Within ML-r²SCAN+rVV10 with HSE06 band edges, an aluminum-on-tin substitution (Al_Sn) in cadmium tin phosphide (#122) (remark: further charges may be stable) is found to have a transition level above valence band (0/-1) of 0.0 eV.
A sulfur-site vacancy (V_S) in MnBe7Zn2Cu2SiS12 (#31) was studied in ML-HSE06 (remark: further charges may be stable), where its transition level above valence band (0/-1) equals 2.2 eV.
Within ML-HSE06, Ni on Zn's site in Zn4Se3S (P-43m) (remark: further charges may be stable) is found to have a transition level above valence band (0/-1) of 1.9 eV.
Within ML-HSE06, a nitrogen-on-oxygen substitution (N_O) in Li2Sr2Al(PO4)3 (#14) (remark: further charges may be stable) is found to have a transition level above valence band (0/-1) of 2.6 eV.
A scandium-on-gallium substitution (Sc_Ga) in AgCsGa2S4 (#82) was studied in ML-r²SCAN with HSE06 band edges (remark: further charges may be stable), where its transition level above valence band (0/-1) equals 3.0 eV.
An oxygen-site vacancy (V_O) in MgSi2O5 (#63) was studied in ML-HSE06 (remark: further charges may be stable), where its transition level above valence band (0/-1) equals 6.6 eV.
A nitrogen-on-oxygen substitution (N_O) in Ba2InGaO5 (#74) was studied in ML-r²SCAN with HSE06 band edges (remark: further charges may be stable), where its transition level above valence band (0/-1) equals 1.3 eV.
Within ML-r²SCAN+rVV10 with HSE06 band edges, an aluminum-on-germanium substitution (Al_Ge) in Ga4GeSb2Te (#121) (remark: further charges may be stable) is found to have a transition level above valence band (0/-1) of 0.0 eV.